Machine-learning estimates, not calculations

surrogate r2SCAN gives Ti(Si) diffusing via V(Si) in fluorite-type NiSi2 a hopping barrier for long-range diffusion of 1.78 eV. ML-estimated r2SCAN predicts that interstitial Mg diffusion in SiC (P63mc) (4H, charge +2) has a diffusion barrier of 2.36 eV. estimated r2SCAN gives Ru on interstitial sites in the +1 charge state in monoclinic HfO2 a long-range migration barrier of 3.13 eV. surrogate r2SCAN gives Fe_Zn + V_Zn complex [-1] in ZnO (wurtzite) a diffusion barrier of 1.08 eV. estimated r2SCAN gives Te_int, q = +2 in hexagonal La2O3 a diffusion barrier of 1.17 eV. ML-r2SCAN predicts that C interstitial in the +2 charge state in α-Al2O3 has a hopping barrier for long-range diffusion of 2.98 eV. estimated HSE06 predicts that mobile interstitial S in charge state +2 in garnet Y3Al5O12 has a migration energy of 1.31 eV. ML-HSE06 predicts that the interstitial Cu atom carrying total charge +1 in bulk 2H-WSe2 has a migration barrier of 0.57 eV.